Formula & Symmetry & Case & Method & Remark & Result \\
\hline
(10-13) Cs6Ti2NCl5 surface & P-3m1 & - & ML-r²SCAN+rVV10 & - & γ_surf 0.21 J/m² \\
ScGa3N4 & Cm & - & ML-HSE06 & - & estimated bandgap energy 3.42 eV \\
(10-12) Mg2GeO4 surface & P-3m1 & from the bulk band edges & ML-HSE06 & - & ionisation energy 8.20 eV \\
BaFe2Se4 & I422 & - & ML-r²SCANh & - & high-frequency dielectric constant ε∞ 6.67 \\
Hg0.125Zn0.6875Cd0.1875S/In0.125Al0.5Ga0.375As heterostructure, coherently strained to (110)-oriented Si & - & - & ML-HSE06 + SOC & this method failed a lab check & barrier height for electrons going from Hg0.125Zn0.6875Cd0.1875S to In0.125Al0.5Ga0.375As 0.36 eV \\
TlPrTe2Se6 & P2_1/c & - & ML-r²SCAN+rVV10 & - & hole effective mass 0.59 mₑ \\
MgHf2O5 & Cmcm & cobalt incorporated on the magnesium sublattice, under the most favorable growth conditions for the defect & ML-r²SCAN with HSE06 band edges & further charges may be stable & defect formation energy with EF halfway between the VBM and CBM 0.43 eV \\
Fe3PtC & Pm-3m & - & ML-r²SCAN & - & estimated bandgap energy 0.00 eV \\
FrRbHfF6 & P-31c & - & ML-HSE06 & - & estimated bandgap energy 8.44 eV \\
amorphous Al55Ba45 oxide & - & - & ML-r²SCAN+rVV10 & a learned potential made the glass & Young's modulus 63 GPa \\
AlSnAsO4 & P21/m & temperature: 300 & ML-r²SCAN & - & directionally averaged lattice thermal conductivity κl at 300 K for a monoisotopic composition (Peierls–Boltzmann equation, r2SCAN) 5.7 W m-1 K-1 \\
Mg18C12Te5 & P-31m & - & ML-r²SCAN & - & shear modulus of elasticity 36.2 GPa \\
AlP(110)/SrVO3 interface & - & - & ML-r²SCAN with HSE06 band edges & this method failed a lab check & n-type barrier height 1.46 eV \\
LaBiCu2Te2Se2 & P4mm & zirconium incorporated on the lanthanum sublattice & ML-HSE06 & further charges may be stable & E(+/0) - E_VBM 0.74 eV \\
amorphous Ge34Sb11S41Te14 & - & - & an ML model of a learned potential & - & density ρ 4.10 g/cm3 \\
KRuAs & Cm & - & ML-r²SCAN & - & intraband plasma frequency 2.39 eV \\